Within ML-r2SCAN+rVV10, rhombohedral AuAlTe2 (R-3m) is found to have a Drude plasma energy ħΩ_p of 1.56 eV.
orthorhombic ZrAlTc2Ag3Mo (Amm2) was studied in ML-DFT (r2SCAN), where its Drude plasma energy ħΩ_p equals 3.19 eV.
Ta4MnV (P4/mcc) was studied in ML-DFT (r2SCAN), where its Drude plasma energy ħΩ_p equals 2.62 eV.
hexagonal Ba3Ge3PtCu2 (P-62m) was studied in ML-DFT (r2SCAN), where its Drude plasma energy ħΩ_p equals 3.10 eV.
La2Ag3PtB4 (C2/m) was studied in ML-DFT (r2SCAN), where its Drude plasma energy ħΩ_p equals 3.18 eV.
orthorhombic SrPd3Sn2 (Imma) was studied in ML-DFT (r2SCAN), where its Drude plasma energy ħΩ_p equals 3.64 eV.
tetragonal CaBP (P4/nmm) was studied in ML-r2SCAN+rVV10, where its Drude plasma energy ħΩ_p equals 2.11 eV.
Within ML-DFT (r2SCAN), orthorhombic VCo2Pd2 (Cmcm) is found to have a Drude plasma energy ħΩ_p of 3.62 eV.
Within ML-DFT (r2SCAN), monoclinic NPdSnGe2 (P2/m) is found to have a Drude plasma energy ħΩ_p of 4.29 eV.
Within ML-r2SCAN+rVV10, orthorhombic GaSb2Te4 (Cmcm) is found to have a Drude plasma energy ħΩ_p of 2.54 eV.
Zr3Pd4Zn (R-3m) was studied in ML-DFT (r2SCAN), where its Drude plasma energy ħΩ_p equals 3.67 eV.
Within ML-DFT (r2SCAN), Ti2V5W5Cd6 (Amm2) is found to have a Drude plasma energy ħΩ_p of 2.77 eV.
Within ML-DFT (r2SCAN), tetragonal ScGa3IrPd7Au2 (I-4m2) is found to have a Drude plasma energy ħΩ_p of 3.79 eV.
Ti4C2Bi2O (P-3m1) was studied in ML-DFT (r2SCAN), where its Drude plasma energy ħΩ_p equals 4.40 eV.
monoclinic Ca2Ni2Ir (C2/m) was studied in ML-DFT (r2SCAN), where its Drude plasma energy ħΩ_p equals 2.76 eV.
Within ML-r2SCAN, from the Fermi surface, tetragonal YTi2W2NiCu3 (I4mm) is found to have an average plasma frequency of 3.48 eV.
Within ML-DFT (r2SCAN), Y2RhGe3 (Pmm2) is found to have a Drude plasma energy ħΩ_p of 3.43 eV.
Within ML-DFT (r2SCAN), orthorhombic CaAuAl4 (Pmma) is found to have a Drude plasma energy ħΩ_p of 4.00 eV.
tetragonal MgTi2Al2 (P4/mbm) was studied in ML-DFT (r2SCAN), where its Drude plasma energy ħΩ_p equals 1.73 eV.
monoclinic Sr2CaYS4 (P2/m) was studied in ML-DFT (r2SCAN), where its Drude plasma energy ħΩ_p equals 3.49 eV.
tetragonal Mg3AlIn3 (I4/mmm) was studied in ML-DFT (r2SCAN), where its Drude plasma energy ħΩ_p equals 7.76 eV.
rhombohedral La2S6ZnB (R-3m) was studied in ML-DFT (r2SCAN), where its Drude plasma energy ħΩ_p equals 1.88 eV.
tetragonal Y3Ge6Pd2RuPt2 (I4/mmm) was studied in ML-DFT (r2SCAN), where its Drude plasma energy ħΩ_p equals 3.79 eV.
orthorhombic FeNiPtRh2 (Pmmm) was studied in ML-r2SCAN, from the Fermi surface, where its average plasma frequency equals 4.92 eV.